- MgZn₂S₃ [Imm2, No. 44], silver-on-zinc substitution (AgZn), in the growth that favours it most: ML-r²SCAN with HSE06 band edges (remark: further charges may be stable) energy of defect formation with the Fermi level at the gap centre 0.32 eV
- Sr₂CaAl₇(110) [P4mm, No. 99]: ML-r2SCAN γ_surf 0.93 J/m²
- a-Si-Al-La-O-N (cation ratio Si:Al:La = 49:40:11, N/(N+O) = 0.46): ML-r²SCAN+rVV10 (remark: a learned potential made the glass) mass density (ρ) 3.48 g/cm3
- β-Ga₂O₃/β-(InₓGa₁₋ₓ)₂O₃ (x = 0.25), (2̄01) orientation, at the in-plane lattice constant of β-Ga₂O₃: an ML model of a dielectric-dependent hybrid + SOC (remark: this method failed a lab check) conduction band offset of β-In₀.₅Ga₁.₅O₃ with respect to β-Ga₂O₃ -0.17 eV
- KTl₂PaO₄ [P2/m, No. 10]: ML-r²SCAN+rVV10 conduction-band effective mass 0.88 m_0
- Na₂ScPuO₆ [R3̄, No. 148]: ML-r²SCAN+U+rVV10 effective mass of holes 3.5 m_0
- La₄As₃S(121) [P2/c, No. 13]: ML-r2SCAN electron work function 2.91 eV
- Ta8Ti7Si8Au [P-62m]: ML-r2SCAN incompressibility 190 GPa
- Ba₃Sc₂HfO₈ [P4/mmm, No. 123], at 300 K: ML-r2SCAN monoisotopic lattice thermal conductivity 4.2 W/mK
- crystalline AuZr on amorphous Al2O3 with 4.5 O/nm² between them: ML-r2SCAN (remark: a learned potential made the glass; this method failed a lab check) EWF 4.03 eV
- a-Si-Al-Sr-O-N (cation ratio Si:Al:Sr = 79:13:8, N/(N+O) = 0.5): ML-r²SCAN+rVV10 (remark: a learned potential made the glass) elastic modulus (E) 148 GPa
- interface between ScIn₃ and Ga₂AsSb(110): ML-r²SCAN with HSE06 band edges (remark: this method failed a lab check) Schottky barrier height for electrons 0.01 eV